Machine-learning estimates, not calculations

Task: estimate the ML-estimated r2SCAN+rVV10 result for a Be(0001) coating on PbF2(110) (fluorite type) (remark: this method failed a lab check: a work of adhesion's change between two substrates).
Answer: reversible work per unit area to separate the interface into two free surfaces 0.42 J/m2

Task: estimate the ML-estimated r2SCAN+rVV10 result for Fm-3m LaSb(100)/P6_3/mmc Hf(0001).
Answer: work per unit area to separate the interface into two free surfaces 2.04 J/m2

Q: What does ML-estimated r2SCAN+rVV10 give for Cmc21 Ag2GeS3(110) on Fm-3m NaBr(100)?
A: The work per unit area to separate the interface into two free surfaces is 0.21 J/m2.

Task: estimate the ML-estimated r2SCAN+rVV10 result for Pm-3m LuPd(110)/R-3m Ba3Nb2O8(01-12) (remark: this method failed a lab check: work of separation).
Answer: work per unit area to separate the interface into two free surfaces 1.26 J/m2

Task: estimate the ML-estimated r2SCAN+rVV10 result for P6_3/mcm Nb5N6(10-12)/Fm-3m Ir(100).
Answer: work per unit area to separate the interface into two free surfaces 3.47 J/m2

Task: estimate the ML-estimated r2SCAN+rVV10 result for P2_1/m TaS3(10-1)/P6_3/mmc CuS(0001).
Answer: work per unit area to separate the interface into two free surfaces 0.63 J/m2

Q: What does ML-estimated r2SCAN+rVV10 give for P-6m2 WN(10-12) on Fm-3m CsF(100) (remark: this method failed a lab check: work of separation)?
A: The work per unit area to separate the interface into two free surfaces is 0.96 J/m2.

Q: What does ML-estimated r2SCAN+rVV10 give for P6_3/mmc Cr2AlC(0001)/P-3m1 HfS2(0001) (remark: this method failed a lab check: work of separation)?
A: The work per unit area to separate the interface into two free surfaces is 1.69 J/m2.

Q: What does ML-estimated r2SCAN+rVV10 give for Im-3m Na(110) on Pm-3m SrTl(111)?
A: The work per unit area to separate the interface into two free surfaces is 0.86 J/m2.

Task: estimate the ML-estimated r2SCAN+rVV10 result for I4/mmm La2O2Te(102)/R-3m GeSb2Te4(0001).
Answer: work per unit area to separate the interface into two free surfaces 0.39 J/m2

Task: estimate the ML-estimated r2SCAN+rVV10 result for Cmcm DyCl3(010) on I4/mcm KN3(112).
Answer: work per unit area to separate the interface into two free surfaces 0.29 J/m2

Q: What does ML-estimated r2SCAN+rVV10 give for an In(101) coating on Al2SiO5(001) (andalusite type) (remark: this method failed a lab check: a work of adhesion's change between two substrates)?
A: The reversible work per unit area to separate the interface into two free surfaces is 0.78 J/m2.

Q: What does ML-estimated r2SCAN+rVV10 give for P63/mmc Ta2GaC(0001) on P6/mmm VB2(10-11)?
A: The work per unit area to separate the interface into two free surfaces is 5.11 J/m2.

Task: estimate the ML-estimated r2SCAN+rVV10 result for Pna2_1 ZnGeN2(010)/C2/c Ta2O5(110).
Answer: work per unit area to separate the interface into two free surfaces 1.3 J/m2

Task: estimate the ML-estimated r2SCAN+rVV10 result for I4/m Nb5Te4(110)/P-3m1 CaMg2Bi2(10-11) (remark: this method failed a lab check: work of separation).
Answer: work per unit area to separate the interface into two free surfaces 0.49 J/m2

Task: estimate the ML-estimated r2SCAN+rVV10 result for Fm-3m YSe(100)/I4_1/amd LuPO4(110) (remark: this method failed a lab check: work of separation).
Answer: work per unit area to separate the interface into two free surfaces 0.78 J/m2

Q: What does ML-estimated r2SCAN+rVV10 give for Pm-3m NbRh3(100)/Fd-3m YRh2(111)?
A: The work per unit area to separate the interface into two free surfaces is 4.03 J/m2.

Q: What does ML-estimated r2SCAN+rVV10 give for Cmcm KCuO2(010)/P6_3mc ZnO(0001)B?
A: The work per unit area to separate the interface into two free surfaces is 1.26 J/m2.

Task: estimate the ML-estimated r2SCAN+rVV10 result for Pm-3m Ti3AlC(110)/P2_1/c XeF4(10-2) (remark: this method failed a lab check: work of separation).
Answer: work per unit area to separate the interface into two free surfaces 9.69 J/m2

Task: estimate the ML-estimated r2SCAN+rVV10 result for Fd-3m ZrMo2(100)/Fd-3m LaNi2(100).
Answer: work per unit area to separate the interface into two free surfaces 4.24 J/m2

Task: estimate the ML-estimated r2SCAN+rVV10 result for P4_2/ncm AuBr(001)/Fd-3m Si(100).
Answer: work per unit area to separate the interface into two free surfaces 0.48 J/m2

Q: What does ML-estimated r2SCAN+rVV10 give for R-3c LaCuO3(11-20) on Im-3m Ta(110)?
A: The work per unit area to separate the interface into two free surfaces is 5.9 J/m2.

Task: estimate the ML-estimated r2SCAN+rVV10 result for P6/mmm LaZn5(11-21)/R-3m Ba2NF(01-12) (remark: this method failed a lab check: work of separation).
Answer: work per unit area to separate the interface into two free surfaces 0.67 J/m2

Q: What does ML-estimated r2SCAN+rVV10 give for an Ir(111) coating on Si-terminated RuSi(111) (caesium chloride type) (remark: this method has passed no lab check, and failed one on pairs that react)?
A: The reversible work per unit area to separate the interface into two free surfaces is 4.34 J/m2.

Task: estimate the ML-estimated r2SCAN+rVV10 result for P6_3/m Nb3S4(11-20)/Pm-3m ZrRu(100).
Answer: work per unit area to separate the interface into two free surfaces 2.47 J/m2

Q: What does ML-estimated r2SCAN+rVV10 give for I4/m Ti5Se4(110)/Im-3m V(110)?
A: The work per unit area to separate the interface into two free surfaces is 2.59 J/m2.

Q: What does ML-estimated r2SCAN+rVV10 give for P-42_1c Pd4Se(100)/P6/mmm HfB2(11-20)?
A: The work per unit area to separate the interface into two free surfaces is 4.5 J/m2.

Task: estimate the ML-estimated r2SCAN+rVV10 result for Pnma ZrPtGe(100)/R-3 Pd20Te7(01-12).
Answer: work per unit area to separate the interface into two free surfaces 3.77 J/m2

Task: estimate the ML-estimated r2SCAN+rVV10 result for R-3m MoB2(10-11)/R-3m Cs2O(10-14) (remark: this method failed a lab check: work of separation).
Answer: work per unit area to separate the interface into two free surfaces 0.74 J/m2

Task: estimate the ML-estimated r2SCAN+rVV10 result for Fm-3m GeTe(110)/F-43m Li2AgSb(110).
Answer: work per unit area to separate the interface into two free surfaces 0.63 J/m2

Q: What does ML-estimated r2SCAN+rVV10 give for Cc Cu2GeS3(010)/R-3c Ba3W2O9(01-12)?
A: The work per unit area to separate the interface into two free surfaces is 0.7 J/m2.

Q: What does ML-estimated r2SCAN+rVV10 give for C2/m In2Ge2O7(110) on Aea2 Si2CN4(100)?
A: The work per unit area to separate the interface into two free surfaces is 1.94 J/m2.